ML-r2SCAN gives the (201) ordered Ca0.25Sr0.75O surface (space group Cmmm) an ionization potential of 3.8 eV.
ML-r2SCAN predicts that the (0001) Rb2CaTi2N4 surface (space group R-3m) has an ionization potential of 1.4 eV.
ML-r²SCAN+rVV10 predicts that the (510) Al3AsTe3 surface (space group C2221) has an ionization potential of 5.5 eV.
ML-r2SCAN gives the (4-3-11) Ti5ZnNiO12 surface (space group R-3) an ionization potential of 7.0 eV.
ML-r2SCAN gives the (11-1) SrCa2N2 surface (space group C2/m) an ionization potential of 2.1 eV.
ML-r²SCAN+U predicts that the (10-14) WLaO3 surface (space group R-3c) has an ionization potential of 3.8 eV.
ML-r2SCAN predicts that the (11-20) surface plane of strontium orthovanadate (Sr3V2O8) (space group R-3c) has an ionization potential of 5.8 eV.
ML-r²SCAN+rVV10 predicts that the (100) HgNbO3F surface (space group P21/c) has an ionization potential of 7.9 eV.
ML-r2SCAN gives the (101) surface of Sr6LaScP6 (space group P1) an ionization potential of 3.3 eV.
ML-r2SCAN gives the (100) surface of Sr6Zr2SnO10Se2 (space group P-1) an ionization potential of 5.1 eV.
ML-r2SCAN predicts that the (001) Au(ClO2)(ClO3)4 surface (space group P21/c) has an ionization potential of 8.2 eV.
ML-r2SCAN predicts that the (01-12) Ra3In4O9 surface (space group R32) has an ionization potential of 4.2 eV.